Surrogate-model predictions

estimated HSE06 gives the first-neighbour pair formed by the Al_Ge substitutional defect and the Zn_Ge substitutional defect in germanium (remark: shallow levels aren't counted) a charge transition level (-1/-2) below the conduction band minimum of 0.47 eV.
surrogate HSE06 gives the first-neighbour pair formed by Hf on the Zr sublattice and a single Ba atom replacing Zr in monoclinic ZrO2 (P21/c) (remark: shallow levels aren't counted) an energy of the +2/+1 transition below the conduction band bottom of 4.93 eV.
estimated HSE06 predicts that S on O's site next to Sc on Hf's site in HfZrO4 (Pc) (an ordered alloy) (remark: shallow levels aren't counted) has a distance of the +7/+5 level below the conduction band of 4.87 eV.
ML-HSE06 gives substitutional O on the C sublattice paired with Se on the C site in 4H-SiC (P63mc) (remark: shallow levels aren't counted) a transition level below conduction band (+2/+1) of 0.59 eV.
estimated HSE06 predicts that a single H interstitial paired with Ca occupying one Si site at nearest-neighbour distance in α-quartz SiO2 (remark: shallow levels aren't counted) has a 0/-1 transition level relative to the CBM (downward) of 5.66 eV.
ML-estimated HSE06 gives C on N's site next to interstitial N in alpha-GaN (remark: shallow levels aren't counted) a +2/0 thermodynamic level below the CBM of 1.82 eV.
ML-estimated HSE06 gives a complex of Cu at a site normally held by In and Si substituting for In at nearest-neighbour separation in zinc-blende InP (F-43m) (remark: shallow levels aren't counted) a E_C − ε(+1/0) of 1.32 eV.
ML-HSE06 predicts that Ga substituting for N next to a Mn_i interstitial in wurtzite AlN (P63mc) (remark: shallow levels aren't counted) has an energy of the +3/+2 transition below the conduction band bottom of 4.32 eV.
estimated HSE06 predicts that the Ta_Hf-C_i complex in monoclinic HfO2 (remark: shallow levels aren't counted) has a CBM-referenced depth of ε(+3/+1) of 2.97 eV.
ML-estimated HSE06 predicts that a complex of a Si atom occupying a Zn site and a Zn atom at an interstitial site in zinc-blende ZnS (F-43m) (remark: shallow levels aren't counted) has a +2/0 level below the conduction band minimum of 1 eV.
surrogate HSE06 predicts that Ca on Si's site next to a vacancy of N in β-Si3N4 (P63/m) (remark: shallow levels aren't counted) has a CBM-referenced depth of ε(+1/-1) of 4.23 eV.
surrogate HSE06 predicts that interstitial H immediately neighbouring Sr substituting for Ge in quartz-type GeO2 (remark: shallow levels aren't counted) has a +1/0 level below the conduction band minimum of 3.84 eV.
ML-predicted HSE06 gives one Mo atom in place of a host La atom and one Ta atom in place of a host Al atom on neighbouring sites in rhombohedral perovskite LaAlO3 (remark: shallow levels aren't counted) a charge transition level (+5/+4) below the conduction band minimum of 3.66 eV.
ML-estimated HSE06 predicts that a Be_i interstitial beside Zn substituting for In in bixbyite In2O3 (Ia-3) (remark: shallow levels aren't counted) has a +2/+1 thermodynamic level below the CBM of 2.56 eV.
surrogate HSE06 gives a missing O atom beside P in place of one Mg atom in rock-salt MgO (remark: shallow levels aren't counted) a +3/+2 level below the conduction band minimum of 3.73 eV.
ML-HSE06 predicts that a vacant Ca site beside a Zn atom occupying a Ca site in fluorite CaF2 (remark: shallow levels aren't counted) has a -2/-4 thermodynamic level below the CBM of 0.62 eV.
ML-estimated HSE06 gives a single Fe atom replacing La immediately neighbouring substitutional Si on the La site in hexagonal La2O3 (remark: shallow levels aren't counted) a depth of the -2/-4 level below the CBM of 0.46 eV.
ML-HSE06 gives P on the O sublattice as a nearest neighbour of Y substituting for Ga in beta-Ga2O3 (C2/m) (remark: shallow levels aren't counted) a CBM-referenced depth of ε(+3/+1) of 2.26 eV.
ML-predicted HSE06 gives a complex of Be at a Zn site and a Ga vacancy in InGaZnO4 (P2/m) (an ordered alloy) (remark: shallow levels aren't counted) an energy of the +1/0 transition below the conduction band bottom of 2.19 eV.
ML-estimated HSE06 gives substitutional Ce on the O sublattice next to an extra, interstitial Fe atom in ceria (CeO2) (Fm-3m) (remark: shallow levels aren't counted) a charge transition level (+3/+2) below the conduction band minimum of 0.83 eV.
surrogate HSE06 predicts that Hf substituting for Sn in the first coordination shell of one Si atom in place of a host Sn atom in rutile SnO2 (remark: shallow levels aren't counted) has a +2/+1 level below the conduction band minimum of 2.81 eV.
ML-HSE06 gives one Si atom in place of a host C atom next to Bi occupying one C site in C (Fd-3m) (remark: shallow levels aren't counted) a ε(+1/0) measured down from the conduction band edge of 2.05 eV.
surrogate HSE06 gives In on Ti's site next to Na on Ti's site in rutile TiO2 (remark: shallow levels aren't counted) a depth of the 0/-1 level below the CBM of 2.99 eV.
estimated HSE06 predicts that a gallium atom occupying an yttrium site paired with a nickel interstitial in cubic Y2O3 (Ia-3) (remark: shallow levels aren't counted) has a CBM-referenced depth of ε(+2/+1) of 3.65 eV.